README: all listed values are machine-learned estimates of what the stated method would give and should not be cited as calculations or measurements. Some random noise has been added.

Checked the ML-r2SCAN relaxed film-substrate work of separation for an interface holding 2/3 ML of F between Mo(110) and Mo<sub>2</sub>N(001) (remark: not checked against measurements) and got 1.2 J/m².
For the complex binding energy (neutral pair from neutral constituents, isolated defects minus complex) for a Mn–Sb defect pair (Mn(Si)–Sb(Ge)) in zinc blende Si₀.₅Ge₀.₅ (ordered alloy phase), the ML-HSE06 value is 1.81 eV.
For substitutional yttrium adjacent to the vanadium interstitial in silicon (Si), the ML-HSE06 complex binding energy for neutral pair from neutral constituents (energy released on pairing) is 2.1 eV.
The ML-r2SCAN+rVV10 value of the relaxed adhesion energy (work per area to split the interface, minimized over which surface keeps the impurity) for the Ni(111)-on-Y<sub>2</sub>O<sub>3</sub>(110) interface carrying 0.85 ML of C (remark: this method failed a lab check: a work of adhesion's change between two substrates) is 1.4 J/m².
When C occupying one Ge site at the boundary between Ge(001) and a film of Y (remark: an idealized interface) is treated with ML-r2SCAN, the segregation energy (minimum dopant energy over interface sites minus its energy within the semiconductor) is -1.87 eV.
Estimated segregation energy (minimum dopant energy over interface sites minus its energy within the semiconductor) for the Ti<sub>2</sub>AlN (MAX phase)/Si(110) interface with an extra Zr atom between lattice sites (remark: an idealized interface) (ML-r2SCAN): -2.60 eV.
At the ML-HSE06 level, the pairing energy (neutral pair from neutral constituents, positive means attraction) for Cl on O's site next to N on O's site in rutile SnO2 (P42/mnm) is 2.45 eV.
Estimated neutral-interstitial binding energy for diamond cubic Si (Fd-3m) containing an interstitial Pd atom attached to a monovacancy with two Zn substituted in its first shell (ML-HSE06): about 2.84 eV.
